Every entry in this file is a machine-learned estimate of what the listed functional would return, not a calculated or measured result. Some random noise has been added.

For reference, the estimated HSE06 pair dissociation energy (energy needed to split the neutral pair into isolated neutral defects) for an interstitial Ti atom next to Cl at a site normally held by Te in zinc-blende CdTe is 0.8 eV.
Question: For silicon containing the Ti-on-Si substitution and La on a host lattice site as nearest neighbours (remark: all defects neutral), what is the pair binding energy in estimated HSE06? Answer: about 2.7 eV.
[estimated HSE06] The pair dissociation energy (energy needed to split the neutral pair into isolated neutral defects) for substitutional Ta on the Ga site as a nearest neighbour of the V_As defect in InGaAs2 (P-4m2) is about 0.42 eV.
In the case of one Fe atom in place of a host Si atom adjacent to substitutional Sb on the O site in α-quartz SiO2, the pair binding strength (energy by which the neutral pair lies below its separate neutral constituents) from estimated HSE06 is 2.4 eV.
The table lists the estimated HSE06 attachment energy (one extra neutral interstitial joining a neutral cluster, positive if bound) for an extra Al atom between lattice sites trapped by a cluster of four Sn substituted next to a vacancy in silicon as about 2.5 eV.
Estimated HSE06 puts the interstitial binding energy (relative to the existing neutral cluster and a distant neutral interstitial, positive if bound) for Si (Fd-3m) containing the N interstitial attached to a dopant-vacancy complex of composition GaV at 4.3 eV.
Note that the estimated r2SCAN relaxed work of adhesion for the interface between Pt(111) and Al2SiO5(001) (andalusite structure) containing H at an areal density of 12.3 nm^-2 (remark: not checked against measurements) is 0.4 J/m2.
Question: For Cu(001) on rhombohedral oxyfluoride-type YOF(0001) with S at a dose of 1.1e15 cm^-2 between them (remark: this method failed a lab check: a work of adhesion's change between two substrates), what is the interfacial work of separation in estimated r2SCAN+rVV10? Answer: about 0.4 J/m2.
Result for one Ru atom adsorbed on the sheet adjacent to the Sr-on-W substitution in monolayer WSe2, estimated HSE06 level, complex binding energy (sum of the two neutral formation energies minus that of the neutral pair): about 2.0 eV.
We consider the NiAl(110)-on-ThO2(111) (fluorite structure) interface carrying 6.3 atoms of Cl per square nanometre (remark: this method failed a lab check: a work of adhesion's change between two substrates), for which the estimated r2SCAN+rVV10 relaxed film-substrate work of separation is 0.4 J/m².
